Machine-learning estimates for known or invented materials (not first-principles results).

Crystal & Symmetry & Case & Method & Remark & Ionization energy [eV] \\
\hline
C$_{14}$H$_{12}$CdN$_4$O$_2$S$_2$ & P$\bar{1}$, no. 2 & (010) surface, from the bulk band edges & ML-DFT-r2SCAN & - & 5.82 \\
Si$_5$C$_2$F$_{12}$ & P$\bar{4}$3m, no. 215 & (110) surface, from the bulk band edges & ML-DFT-r2SCAN & - & 8.62 \\
Y(NO3)3 & R3 & (01-15) surface, from the bulk band edges & ML-DFT-HSE06 & - & 9.45 \\
MnSeO$_4$ & P$\bar{1}$, no. 2 & (001) surface, from the bulk band edges & ML-DFT-HSE06 & - & 7.78 \\
Zn4Hg2Te3Se3 & I-43m & (100) surface, from the bulk band edges & ML-DFT-HSE06 & - & 5.53 \\
BaAl$_2$Ge$_2$O$_8$ & P2$_1$/c, no. 14 & (010) surface, from the bulk band edges & ML-DFT-r2SCAN & - & 7.50 \\
Ga$_2$Se$_3$ & Imm2, no. 44 & (100) surface, from the bulk band edges & ML-DFT-r2SCAN & - & 5.78 \\
Li$_2$TeCl$_6$ & P321, no. 150 & (11$\bar{2}$1) surface, from the bulk band edges & ML-r²SCAN+rVV10 & - & 7.15 \\
LaVO4 & I41/a & (101) surface, from the bulk band edges & ML-DFT-r2SCAN & - & 5.79 \\
CaCdTe$_2$ & P$\bar{4}$2$_1$m, no. 113 & (102) surface, from the bulk band edges & ML-r²SCAN+rVV10 & - & 5.21 \\
P$_3$N$_5$ & Cmcm, no. 63 & (110) surface, from the bulk band edges & ML-DFT-r2SCAN & - & 6.52 \\
Ba$_2$TmSbO$_6$ & Pmmm, no. 47 & (001) surface, from the bulk band edges & ML-DFT-r2SCAN & 4f levels left out & 4.82 \\
Sb$_3$AsSe$_6$ & P2$_1$/m, no. 11 & (10$\bar{1}$) surface, from the bulk band edges & ML-DFT-HSE06 & - & 4.97 \\
BaCaSn & Pnma & (101) surface, from the bulk band edges & ML-DFT-r2SCAN & - & 2.69 \\
BiI3 & R-3 & (0001) surface, from the bulk band edges & ML-r²SCAN+rVV10 & - & 6.51 \\
GaSbTe & Pnma, no. 62 & (100) surface, from the bulk band edges & ML-DFT-r2SCAN & - & 4.94 \\
SnZrO$_3$ & Pbam, no. 55 & (011) surface, from the bulk band edges & ML-DFT-HSE06 & - & 5.97 \\
Be$_2$(BO$_3$)I & R$\bar{3}$c, no. 167 & (11$\bar{2}$0) surface, from the bulk band edges & ML-DFT-HSE06 & - & 7.46 \\
Ca$_8$Al$_8$As$_2$O$_{25}$ & P1, no. 1 & (1$\bar{1}$1) surface, from the bulk band edges & ML-DFT-r2SCAN & - & 6.33 \\
BaV$_2$O$_6$ & P$\bar{3}$1m, no. 162 & (2$\bar{1}$$\bar{1}$1) surface, from the bulk band edges & ML-DFT-HSE06 & - & 7.54 \\
Y$_2$Si$_2$O$_7$ & P$\bar{1}$, no. 2 & (01$\bar{1}$) surface, from the bulk band edges & ML-DFT-r2SCAN & - & 7.37 \\
Si$_2$Mo$_4$Se$_8$S$_3$O & P$\bar{3}$m1, no. 164 & (0001) surface, from the bulk band edges & ML-r²SCAN+rVV10 & - & 5.49 \\
La$_4$TaMnAl$_9$O$_{24}$ & P2$_1$, no. 4 & (10$\bar{1}$) surface, from the bulk band edges & ML-r²SCAN+U & - & 6.51 \\
Na$_2$PbF$_4$ & I4/mmm, no. 139 & (100) surface, from the bulk band edges & ML-DFT-HSE06 & - & 6.51 \\
YO$_2$ & C2/c, no. 15 & (100) surface, from the bulk band edges & ML-DFT-HSE06 & - & 6.83 \\
ZnP2 & Pna21 & (100) surface, from the bulk band edges & ML-DFT-r2SCAN & - & 5.01 \\
TiBi$_2$Sb$_2$Te$_6$S$_2$ & P$\bar{1}$, no. 2 & (100) surface, from the bulk band edges & ML-DFT-HSE06 & - & 5.15 \\
C14H23NO2 & P-1 & (10-3) surface, from the bulk band edges & ML-DFT-r2SCAN & - & 5.30 \\
Ba$_2$Pd(AsO$_4$)$_2$ & C2/m, no. 12 & (20$\bar{1}$) surface, from the bulk band edges & ML-DFT-r2SCAN & - & 4.52 \\
AgIn$_3$As$_2$Se$_2$ & P$\bar{4}$m2, no. 115 & (001) surface, from the bulk band edges & ML-DFT-HSE06 & - & 5.55 \\
Li4Al20O31 & P1 & (10-1) surface, from the bulk band edges & ML-DFT-r2SCAN & - & 4.82 \\
Cu$_2$TiTe$_3$ & Cc, no. 9 & (010) surface, from the bulk band edges & ML-DFT-HSE06 & - & 5.08 \\